At the ML-HSE06 level, the (102) surface of NaVF3 (space group Pnma) (from the bulk band edges) shows an ionization potential (IP) of 4.07 eV.
At the ML-HSE06 level, a (102) slab of orthorhombic CdUO4 (cadmium uranate) (space group #57) (from the bulk band edges) shows an ionization potential (IP) of 7.68 eV.
At the ML-HSE06 level, a (01-1) slab of triclinic Bi2MgTiO6 (bismuth magnesium titanate) (space group #1) (from the bulk band edges) shows an ionization potential (IP) of 6.84 eV.
According to ML-HSE06, a (0001)-oriented trigonal BiTiNbO6 surface (space group #163) (from the bulk band edges) has an ionization potential (IP) of 5.39 eV.
At the ML-r²SCAN+rVV10 level, a (10-2)-oriented monoclinic BaNi3Se4 surface (space group #11) (from the bulk band edges) shows an ionization potential (IP) of 4.56 eV.
At the ML-r²SCAN+U level, a (21-30)-oriented hexagonal K4MnSnF12 surface (space group #186) (from the bulk band edges) shows an ionization potential (IP) of 7.88 eV.
According to ML-r2SCAN, a (21-34)-oriented rhombohedral Fe6SeO12 surface (space group #148) (from the bulk band edges) has an ionization potential (IP) of 6.90 eV.
According to ML-HSE06, the (001) surface of Ba2CdSbP (space group P21/m) (from the bulk band edges) has an ionization potential (IP) of 2.52 eV.
According to ML-r2SCAN, a (33-1) slab of monoclinic VO2(IO3) (space group #9) (from the bulk band edges) has an ionization potential (IP) of 8.07 eV.
According to ML-HSE06, the (10-2) surface of Ba3Np6Sc2H6O19 (space group P21) (from the bulk band edges) has an ionization potential (IP) of 4.73 eV.
At the ML-HSE06 level, a (10-1)-oriented monoclinic C17H13NO4 surface (space group #4) (from the bulk band edges) shows an ionization potential (IP) of 6.01 eV.
At the ML-r²SCAN+rVV10 level, a (11-2)-oriented monoclinic MoSe2(AsSe3)2 surface (space group #14) (from the bulk band edges) shows an ionization potential (IP) of 5.48 eV.
According to ML-HSE06, a (01-12) slab of rhombohedral MgGeF6 (magnesium hexafluorogermanate) (space group #148) (from the bulk band edges) has an ionization potential (IP) of 12.06 eV.
According to ML-r2SCAN, a (001)-oriented orthorhombic SrMg2S3 surface (space group #71) (from the bulk band edges) has an ionization potential (IP) of 5.02 eV.
At the ML-r²SCAN+U level, a (010) slab of orthorhombic ScNbO4 (scandium niobate) (space group #60) (from the bulk band edges) shows an ionization potential (IP) of 7.27 eV.
At the ML-r2SCAN level, the (0001) surface of CaAl2P2 (space group P63/mmc) (from the bulk band edges) shows an ionization potential (IP) of 4.31 eV.
According to ML-r2SCAN, the (311) surface of HfTiO4 (space group Pbcn) (from the bulk band edges) has an ionization potential (IP) of 7.65 eV.
At the ML-r2SCAN level, the (10-1) surface of Al3In3Sb4P2 (space group P-1) (from the bulk band edges) shows an ionization potential (IP) of 4.91 eV.
At the ML-HSE06 level, a (11-20) slab of hexagonal ZnS (zinc sulfide) (space group #186) (from the bulk band edges) shows an ionization potential (IP) of 6.75 eV.
According to ML-HSE06, a (111)-oriented triclinic ordered Cs2Li2CuSnSb0.5P2.5 surface (space group #1) (from the bulk band edges) has an ionization potential (IP) of 3.15 eV.
According to ML-r2SCAN, a (110)-oriented cubic ordered In0.25Al0.75P surface (space group #215) (from the bulk band edges) has an ionization potential (IP) of 5.83 eV.
According to ML-r²SCAN+U, a (0001)-oriented trigonal Ba9Ca17MnO27 surface (space group #156) (from the bulk band edges) has an ionization potential (IP) of 2.31 eV.
According to ML-r²SCAN+rVV10, the (010) surface of C4H4Br2O2 (space group Pbca) (from the bulk band edges) has an ionization potential (IP) of 6.29 eV.
According to ML-HSE06, a (110)-oriented wurtzite-stannite copper magnesium tin sulfide surface (from the bulk band edges) has an ionization potential (IP) of 5.67 eV.